Estimated by a model fitted to DFT

ML-HSE gives the Nb-I pair (NbHf–IO) in monoclinic HfO2 in P21/c (remark: shallow levels aren't counted) a transition level above valence band (+8/+6) of 0.13 eV.

surrogate HSE gives the H-Sc pair (H(i)–Sc(Al)) in sapphire (Al2O3) (remark: shallow levels aren't counted) a transition level above valence band (+1/-1) of 5.21 eV.